| formula | space group | system | method | remark | result |
|---|---|---|---|---|---|
| MgSe | No. 186 | F interstitial defect, defect formation energy minimized over growth conditions | ML-r²SCAN+rVV10 with HSE06 band edges | further charges may be stable | E_form (E_F at midgap) 0.96 eV |
| SiAs | No. 176 | Ge incorporated on the Si sublattice | an ML model of the study of a defect (r²SCAN, against HSE06's band edges) | further charges may be stable | formation energy of the defect with the Fermi level at mid-gap, under growth conditions that favour it -0.02 eV |
| SnLi2O3 | No. 15 | native Li interstitial, defect formation energy minimized over growth conditions | ML-r²SCAN with HSE06 band edges | further charges may be stable | E_form (E_F at midgap) 0.14 eV |
| UH12C8O6 | No. 2 | Eu incorporated on the C sublattice, defect formation energy minimized over growth conditions | ML-r²SCAN with HSE06 band edges | further charges may be stable | E_form (E_F at midgap) 3.39 eV |
| Ga2Na6SiS8 | No. 2 | H interstitial defect, defect formation energy minimized over growth conditions | ML-r²SCAN+rVV10 with HSE06 band edges | further charges may be stable | E_form (E_F at midgap) 1.58 eV |
| Mn3BaS4 | No. 40 | missing Ba atom, defect formation energy minimized over growth conditions | ML-r²SCAN+rVV10 with HSE06 band edges | further charges may be stable | E_form (E_F at midgap) 0.59 eV |
| scheelite VDyO4 | - | antisite Dy on the vanadium sublattice, defect formation energy minimized over growth conditions | ML-r²SCAN with HSE06 band edges | further charges may be stable | E_form (E_F at midgap) 2.95 eV |
| CdRbBr3 | No. 194 | O incorporated on the Br sublattice, defect formation energy minimized over growth conditions | ML-r²SCAN+rVV10 with HSE06 band edges | further charges may be stable | E_form (E_F at midgap) 1.82 eV |
| Hg6Ni2In3Sc3Se14 | No. 8 | Al interstitial defect | an ML model of the study of a defect (r²SCAN+rVV10, against HSE06's band edges) | further charges may be stable | formation energy of the defect with the Fermi level at mid-gap, under growth conditions that favour it 1.53 eV |
| AgCsCO3 | No. 14 | F incorporated on the O sublattice, defect formation energy minimized over growth conditions | ML-r²SCAN with HSE06 band edges | further charges may be stable | E_form (E_F at midgap) 2.26 eV |
| Cu2P7 | No. 12 | Ni incorporated on the P sublattice | an ML model of the study of a defect (r²SCAN, against HSE06's band edges) | further charges may be stable | formation energy of the defect with the Fermi level at mid-gap, under growth conditions that favour it 1.96 eV |
| CdSO4·H2O | No. 15 | Li incorporated on the Cd sublattice, defect formation energy minimized over growth conditions | ML-r²SCAN with HSE06 band edges | further charges may be stable | E_form (E_F at midgap) 0.27 eV |
| HfZnN2 | No. 4 | native N interstitial, defect formation energy minimized over growth conditions | ML-r²SCAN with HSE06 band edges | further charges may be stable | E_form (E_F at midgap) 3.03 eV |
| Zn2HgTeS2 | No. 36 | missing Hg atom, defect formation energy minimized over growth conditions | ML-r²SCAN+rVV10 with HSE06 band edges | further charges may be stable | E_form (E_F at midgap) 1.10 eV |
| Ba2SiSe4 | P21/m | Rh on Si's site, in the growth that favours it most | ML-r²SCAN+rVV10 with HSE06 band edges | further charges may be stable | E_form (E_F at midgap) 1.16 eV |
| Bi4O4Se3 | No. 38 | As incorporated on the Se sublattice | an ML model of the study of a defect (r²SCAN, against HSE06's band edges) | further charges may be stable | formation energy of the defect with the Fermi level at mid-gap, under growth conditions that favour it 2.64 eV |
| SnLi2SiTeS3 | No. 8 | N incorporated on the S sublattice, defect formation energy minimized over growth conditions | ML-r²SCAN with HSE06 band edges | further charges may be stable | E_form (E_F at midgap) 1.86 eV |
| ZnO | No. 186 | Cl incorporated on the O sublattice, defect formation energy minimized over growth conditions | ML-r²SCAN with HSE06 band edges | further charges may be stable | E_form (E_F at midgap) -0.41 eV |
| YSiBO5 | P31 | interstitial H, in the growth that favours it most | ML-r²SCAN with HSE06 band edges | further charges may be stable | E_form (E_F at midgap) 1.72 eV |
| BeGeP2 | No. 115 | H interstitial defect | an ML model of the study of a defect (r²SCAN+rVV10, against HSE06's band edges) | further charges may be stable | formation energy of the defect with the Fermi level at mid-gap, under growth conditions that favour it 1.78 eV |
| SnIn2MgAs4 | No. 121 | Fe incorporated on the Sn sublattice | an ML model of the study of a defect (r²SCAN+rVV10, against HSE06's band edges) | further charges may be stable | formation energy of the defect with the Fermi level at mid-gap, under growth conditions that favour it 1.70 eV |
| BiAl6Gd3O15 | No. 2 | Sc incorporated on the Bi sublattice, defect formation energy minimized over growth conditions | ML-r²SCAN with HSE06 band edges | further charges may be stable | E_form (E_F at midgap) 0.91 eV |
| ZrCdLi2S2Se2 | No. 42 | missing Cd atom, defect formation energy minimized over growth conditions | ML-r²SCAN+rVV10 with HSE06 band edges | further charges may be stable | E_form (E_F at midgap) 1.15 eV |
| GeO2 | No. 12 | Li interstitial defect | an ML model of the study of a defect (r²SCAN, against HSE06's band edges) | further charges may be stable | formation energy of the defect with the Fermi level at mid-gap, under growth conditions that favour it -0.33 eV |